Output of a DFT surrogate (not first-principles results)

According to ML-r2SCAN+rVV10, trigonal KCdScCl6 [P-31c, No. 163] has an electron DOS effective mass of 12.1 mₑ.
According to ML-r²SCAN, tetragonal V2IrSi2 [P4/mbm, No. 127] has an intensity reflection coefficient at 633 nm of 51.4 %.